| crystal | theory | ideal work of separation (unrelaxed) [J m-2] |
|---|---|---|
| ML MoTe2 in contact with VS2 | ML-r²SCAN+rVV10 | 0.4 |
| ML PtTe2 in contact with NiTe2 | ML-r²SCAN+rVV10 | 0.4 |
| ML InSe in contact with Sb (01-12) | ML-r²SCAN+rVV10 | 0.3 |
| monolayer MoS2 on Ti3C2Cl2 | ML-r²SCAN+rVV10 | 0.3 |
| ML Bi2Te3 in contact with Ru (10-11) | ML-r²SCAN+rVV10 | 3.0 |
| ML WSi2N4 in contact with Mo (110) | ML-r²SCAN+rVV10 | 0.9 |
| ML SnO in contact with Rh (111) | ML-r²SCAN+rVV10 | 2.3 |
| monolayer MoSSe (Se side down) on ZrSiTe | ML-r²SCAN+rVV10 | 0.3 |
| monolayer h-BN on Sb(0001) | ML-r²SCAN+rVV10 | 0.2 |
| ML PtTe2 in contact with Hf (10-10) | ML-r²SCAN+rVV10 | 3.0 |
| monolayer PdSe2 on Re(10-10) | ML-r²SCAN+rVV10 | 5.2 |
| ML HfS2 in contact with VN (100) | ML-r²SCAN+rVV10 | 0.8 |